Output of a DFT surrogate for known or invented materials (not first-principles results).

We ran ML-r2SCAN+rVV10 on Y₃BiS₆ (#36) and found that its energy offset between the first and second valence bands is 0.310 eV.
We ran ML-r2SCAN+rVV10 on Sr₁₀MnAgBi₅Sb₂ (#1) and found that its energy offset between the first and second valence bands is 0.027 eV.
When N₁₀H₁₁BrO₂ (#2) is calculated with ML-r2SCAN+rVV10, the energy offset between the first and second valence bands is 0.026 eV.
When BaCaScO₃F (#2) is calculated with ML-r²SCAN, the energy offset between the first and second valence bands is 0.032 eV.
We ran ML-r²SCAN on BeZn3Pd4O12 (P21) and found that its energy offset between the first and second valence bands is 0.006 eV.
We ran ML-r2SCAN+rVV10 on CsRb₂Cl₃ (#164) and found that its energy offset between the first and second valence bands is 0.001 eV.
We ran ML-r²SCAN on Mg₈Fe₂B₁₂S₂O₂₇ (#217) and found that its energy offset between the first and second valence bands is 0.003 eV.
We ran ML-r²SCAN on RbNaGeF₆ (#62) and found that its energy offset between the first and second valence bands is 0.000 eV.
We ran ML-r²SCAN on NH₄CaCl₃ (#146) and found that its energy offset between the first and second valence bands is 0.005 eV.
We ran ML-r²SCAN on La₅Ge₃N₉ (#64) and found that its energy offset between the first and second valence bands is 0.000 eV.
When BaMgTe₂O₇ (#40) is calculated with ML-r²SCAN, the energy offset between the first and second valence bands is 0.048 eV.
We ran ML-r2SCAN+rVV10 on Y₆HfCl₁₀ (#2) and found that its energy offset between the first and second valence bands is 0.155 eV.
When SrMg(OH)₄ (#142) is calculated with ML-r²SCAN, the energy offset between the first and second valence bands is 0.000 eV.
We ran ML-r²SCAN on BaRaBiSbS₆ (#115) and found that its energy offset between the first and second valence bands is 0.201 eV.
When C₄Br₁₀CdI₄F₆N₂ (#15) is calculated with ML-r2SCAN+rVV10, the energy offset between the first and second valence bands is 0.003 eV.
When ZrSn₃As₂O₁₀ (#164) is calculated with ML-r2SCAN+rVV10, the energy offset between the first and second valence bands is 0.338 eV.